Estimated by a model fitted to DFT

With ML-estimated HSE06, we obtain for a P-for-Si substitution adjacent to a Fe-for-Si substitution in β-trisilicon tetranitride [P63/m] (remark: shallow levels aren't counted) an ε(+/0) − Ev of 0.52 eV.